YCu4Zn8 (space group Cccm)
functional: ML-r2SCAN
energy of formation: -0.2 eV/atom

Ba0.5Ca0.5Hf0.25Sn0.75O3/KNbO3 interface on a (001) LaGaO3 substrate
functional: an ML model of a dielectric-dependent hybrid with spin–orbit coupling
remark: this method failed a lab check
electron barrier from the first layer into the second: -2.0 eV

Ba2NiAsPS (space group Pc), neutral Ba vacancy defect (Vac_Ba), Ba-rich chemical potentials
functional: ML-r2SCAN
defect formation energy: 4.2 eV

monolayer α-In2Se3 (tetrahedral In down)/NbC(100)
functional: ML-r2SCAN+rVV10
unrelaxed work of separation: 0.5 J/m²

hexagonal beta-CuSCN, Si on the N site (Si_N)
functional: ML-r2SCAN with HSE06 band edges
remark: further charges may be stable
transition level above valence band (0/-1): 1.5 eV

CaCuO2 (space group Pmmn)
functional: ML-r2SCAN
electronic permittivity by r2SCAN: 5.6

tetragonal ZnGeP2(110) covered by cubic ZnS(100)
functional: ML-r2SCAN+rVV10
remark: this method failed a lab check
work of separation: 1.2 J/m²

cubic SrPd2(100) covered by hexagonal Zr(10-10)
functional: ML-r2SCAN+rVV10
remark: this method failed a lab check
work of separation: 3.2 J/m²

Ba5SnTe6 (space group C2/m)
functional: ML-r2SCAN
energy of formation: -1.8 eV/atom

Ag3NSeO3 (space group R3c), Cu on the O site (Cu_O)
functional: ML-r2SCAN with HSE06 band edges
remark: further charges may be stable
transition level above valence band (0/-1): 1.5 eV

Pt5Te8(01-11) surface (space group P-3m1)
functional: ML-r2SCAN
adsorption energy of O by r2SCAN: 1.6 eV

Zr9Sc3NbN13 (space group P4/nmm)
functional: ML-r2SCAN
bulk modulus: 255 GPa

GaGeSbTe3S2 (space group R-3)
functional: ML-HSE06
remark: without LO-TO splitting
top optical phonon: 359 cm-1

monolayer InSe/MoSi2(110)
functional: ML-r2SCAN+rVV10
unrelaxed work of separation: 0.8 J/m²

Ga0.8125In0.1875As/Al0.8125Ga0.1875As0.8125P0.1875 interface on a (001) GaAs substrate
functional: ML-HSE06 with spin–orbit coupling
remark: this method failed a lab check
hole barrier from the first layer into the second: 0.6 eV

CaScPd2(110) surface (space group P4/mmm)
functional: ML-r2SCAN
surface energy: 1.0 J/m2

Ba3MgNb2O9 (space group P-3m1), interstitial Ga, in the growth that favours it most
functional: ML-r2SCAN with HSE06 band edges
remark: further charges may be stable
formation energy with Fermi level in mid gap: 0.8 eV

Ag, gold dissolved at low concentration
functional: ML-r2SCAN
heat of solution from its element: -0.1 eV

SiO2/HfO2 (amorphous, dipole layer: B oxide, cation dose: 3.6×10¹⁴/cm²)
functional: ML-r2SCAN
remark: a learned potential made the glass; this method failed a lab check; the HfO2 is largely crystalline
threshold shift: -0.14 V

amorphous Zr0.6Si0.28Hf0.12O2
functional: ML-r2SCAN+rVV10
remark: a learned potential made the glass
formation energy: -3.5 eV/atom

Na6YSc4(11-20) surface (space group P63mc)
functional: ML-r2SCAN
surface energy: 0.4 J/m2

Ta4W3 (space group I4/mmm), Ta and W on each other's sites, charge: 0
functional: ML-r2SCAN
energy to exchange two nearby atoms: 0.0 eV

Gd2O2(SeO4) (space group C2/c)
functional: ML-r2SCAN
mean electron mass: 0.7 m_e

antiperovskite Sr3GeO (space group Pnma), Tm on the Sr site (Tm_Sr)
functional: ML-HSE06
remark: further charges may be stable; 4f levels left out
transition level above valence band (+1/0): 0.7 eV